Estimates for ideal, clean interfaces

film of LaZn$_{5}$(0001) on KPrTe$_{2}$(0001); ML-estimated r2SCAN+rVV10 (remark: this method failed a lab check: work of separation); work per unit area to separate the interface into two free surfaces: 0.5 J/m²
film of PtCoO$_{2}$(0001) on hexagonal CuAlO$_{2}$(11$\bar{2}$0); ML-estimated r2SCAN+rVV10 (remark: this method failed a lab check: work of separation); work per unit area to separate the interface into two free surfaces: 2.7 J/m²
film of ZrPtGe(001) on Ta$_{2}$O$_{5}$(110); ML-estimated r2SCAN+rVV10 (remark: this method failed a lab check: work of separation); work per unit area to separate the interface into two free surfaces: 1.5 J/m²
Al(111)/MoN(0001) (δ-MoN type) stack; ML-estimated r2SCAN+rVV10 (remark: this method has passed no lab check, and failed one on pairs that react); reversible work per unit area to separate the interface into two free surfaces: 3.1 J/m²
film of WSi$_{2}$(101) on As$_{2}$O$_{5}$(110); ML-estimated r2SCAN+rVV10 (remark: this method failed a lab check: work of separation); work per unit area to separate the interface into two free surfaces: 2.9 J/m²
film of SiO$_{2}$(100) [P4$_{1}$2$_{1}$2] on Pr$_{2}$O$_{2}$Te(101); ML-estimated r2SCAN+rVV10; work per unit area to separate the interface into two free surfaces: 2 J/m²
film of hexagonal YSi$_{2}$(10$\bar{1}$0) on Ni$_{3}$P(110); ML-estimated r2SCAN+rVV10; work per unit area to separate the interface into two free surfaces: 2.6 J/m²
film of Ni$_{3}$Si(110) on MoC(10$\bar{1}$0); ML-estimated r2SCAN+rVV10; work per unit area to separate the interface into two free surfaces: 4.8 J/m²
Cu(001)/BN(0001) (layered boron nitride structure) stack; ML-estimated r2SCAN+rVV10 (remark: this method failed its lab check); reversible work per unit area to separate the interface into two free surfaces: 0.4 J/m²
I4/mcm Cr5B3(001) on Ibam SiS2(010); ML-estimated r2SCAN+rVV10 (remark: this method failed a lab check: work of separation); work per unit area to separate the interface into two free surfaces: 3.1 J/m²
Rh(111)/NaF(110) (rock salt type) stack; ML-estimated r2SCAN+rVV10 (remark: this method failed a lab check: a work of adhesion's change between two substrates); reversible work per unit area to separate the interface into two free surfaces: 0.6 J/m²
P4/mbm V3B2(100) on Cmcm CaTi2O4(001); ML-estimated r2SCAN+rVV10; work per unit area to separate the interface into two free surfaces: 2.7 J/m²
Pb(001)/HfC(001) (rock salt type) stack; ML-estimated r2SCAN+rVV10 (remark: this method has passed no lab check, and failed one on pairs that react); reversible work per unit area to separate the interface into two free surfaces: 1 J/m²
film of HfB$_{12}$(111) on Nb$_{2}$AlC(0001); ML-estimated r2SCAN+rVV10; work per unit area to separate the interface into two free surfaces: 8 J/m²
P4/mmm MnPt(110) on Cmce Ga(100); ML-estimated r2SCAN+rVV10; work per unit area to separate the interface into two free surfaces: 2.9 J/m²
P6/mmm SrPd5(10-10) on P-31m Ta2N(11-2-1); ML-estimated r2SCAN+rVV10; work per unit area to separate the interface into two free surfaces: 4.4 J/m²
film of Co$_{2}$FeAl(110) on NiS(02$\bar{2}$1); ML-estimated r2SCAN+rVV10; work per unit area to separate the interface into two free surfaces: 2.7 J/m²
film of Sr$_{2}$Sn(001) on SrCaSi(100); ML-estimated r2SCAN+rVV10; work per unit area to separate the interface into two free surfaces: 0.9 J/m²
Rh(111) on Si-ended W5Si3(110) (W5Si3 structure); ML-estimated r2SCAN+rVV10 (remark: this method has passed no lab check, and failed one on pairs that react); reversible work per unit area to separate the interface into two free surfaces: 4.7 J/m²
film of W$_{5}$Si$_{3}$(100) on Ni$_{3}$Ge(100); ML-estimated r2SCAN+rVV10; work per unit area to separate the interface into two free surfaces: 4.7 J/m²
film of Bi$_{2}$MgO$_{6}$(100) on Bi$_{12}$GeO$_{20}$(100); ML-estimated r2SCAN+rVV10; work per unit area to separate the interface into two free surfaces: 1.2 J/m²
film of AlGaAs$_{2}$(001) [zincblende (100)] on BaO(100); ML-estimated r2SCAN+rVV10; work per unit area to separate the interface into two free surfaces: 1.2 J/m²
Pnma YF3(101) on R-3m YOF(0001); ML-estimated r2SCAN+rVV10; work per unit area to separate the interface into two free surfaces: 0.8 J/m²
Im-3m Mo(110) on Im-3 IrSb3(110); ML-estimated r2SCAN+rVV10 (remark: this method failed a lab check: work of separation); work per unit area to separate the interface into two free surfaces: 2.9 J/m²